Estimated by a model fitted to DFT

Formula	Method	Remark	Work of separation per unit area [J/m^2]
P63/mcm Sc5Si3(0001) on R-3m NaHoS2(0001)	surrogate r2SCAN+rVV10	this method failed a lab check: work of separation	1.58
PtS(110) (P4_2/mmc)/KDyS2(10-11) (R-3m)	surrogate r2SCAN+rVV10	-	1